Output of a DFT surrogate for real and hypothetical materials:

Calculations on BaSnN2 in Cmce with ML-r2SCAN yield a m*_pol (electron) of 0.307 m₀.